Surrogate-model predictions

At the ML-predicted HSE06 level, the N–S complex (N$_{i}$–S$_{O}$) in theta-Al$_{2}$O$_{3}$ (remark: shallow levels aren't counted) shows a charge-state transition level (+1/0) referenced to the VBM of 3.06 eV.
At the ML-HSE06 level, the Fe–F complex (Fe$_{i}$–F$_{O}$) in monoclinic HfO$_{2}$ (P2$_{1}$/c, monoclinic) shows a pair binding energy for Fermi level at the conduction band minimum (> 0 is attractive) of 0.85 eV.